Rough figures, taken from calculations and perturbed at random.

The approximate r2SCAN meta-GGA functional places the interfacial segregation energy relative to bulk Si0.75Ge0.25 for Mg in place of Ge or Si at the interface of Si on Si0.75Ge0.25(001) (1.66×10¹⁴ per cm²) (remark: the alloy is an ordered stand-in) at about -0.04 eV.
The interface segregation energy E_seg with respect to bulk Si that approximate r2SCAN meta-GGA assigns to C_Ge or C_Si at the Si0.75Ge0.25/Si(110) interface (0.6×10¹⁴ per cm²) (remark: the alloy is an ordered stand-in) is 0.0 eV.
As for S in place of As at the interface of Al0.25Ga0.75As on GaAs(001) (0.78×10¹⁴ per cm²), the interfacial segregation energy relative to bulk Al0.25Ga0.75As with approximate r2SCAN meta-GGA comes out at about 0.0 eV.
Result for the In0.25Ga0.75As/GaAs(001) heterojunction with an interfacial N_As defect (0.78×10¹⁴ per cm²), approximate r2SCAN meta-GGA level, interfacial segregation energy relative to bulk In0.25Ga0.75As: about -0.03 eV.
The approximate r2SCAN meta-GGA result for the interfacial segregation energy relative to bulk InP of Ga- or In-site Sn at the In0.5Ga0.5As-on-InP(001) interface (0.72×10¹⁴ per cm²) is about -0.2 eV.
Evaluating the interfacial segregation energy relative to bulk GaN for the Al0.25Ga0.75N/GaN(0001) heterojunction with an interfacial C_N defect (2.85×10¹⁴ per cm²) with approximate r2SCAN meta-GGA gives 0.07 eV.
Applied to AlN on GaN(0001) with Cu incorporated interstitially at the interface (2.85×10¹⁴ per cm²), approximate r2SCAN meta-GGA gives the interfacial segregation energy relative to bulk GaN as 0.3 eV.
Using approximate HSE06 hybrid DFT, we find that the interface segregation energy E_seg with respect to bulk Ge for a substitutional Mg impurity (Ge or Si site) at the Ge-on-Si(001) interface (1.69×10¹⁴ per cm²) is 0.03 eV.
As for the copper interstitial defect at the interface formed by Si0.5Ge0.5 on the (001) face of germanium (0.78×10¹⁴ per cm²) (remark: another sort of site lies lower; the alloy is an ordered stand-in), the interfacial segregation energy relative to bulk Si0.5Ge0.5 with approximate r2SCAN meta-GGA comes out at about 0.01 eV.
Using approximate r2SCAN meta-GGA, we find that the interfacial segregation energy relative to bulk Al0.25Ga0.75N for Te in place of N at the interface of Al0.25Ga0.75N on GaN(0001) (2.85×10¹⁴ per cm²) is about -0.2 eV.
The approximate HSE06 hybrid DFT number for the interface segregation energy E_seg with respect to bulk Si of Cu_i at the Ge/Si(110) heterointerface (1.59×10¹⁴ per cm²) (remark: another sort of site lies lower) is 0.02 eV.
Within approximate r2SCAN meta-GGA, the interfacial segregation energy relative to bulk Al0.25Ga0.75N for Al0.25Ga0.75N on GaN(0001) with Cl incorporated interstitially at the interface (2.85×10¹⁴ per cm²) (remark: a nearly equal site gives another shift) comes to -0.1 eV.
The approximate r2SCAN meta-GGA result for the interfacial segregation energy relative to bulk Si0.5Ge0.5 of Pb_Ge or Pb_Si at the Si0.5Ge0.5/Si(001) interface (1.69×10¹⁴ per cm²) (remark: the alloy is an ordered stand-in) is -0.07 eV.
